Estimates for ideal, clean interfaces

P4₂/nmc ZrO₂(001) deposited on Fm-3m KH(100) by surrogate r2SCAN+rVV10 → work of separation 0.33 J/m²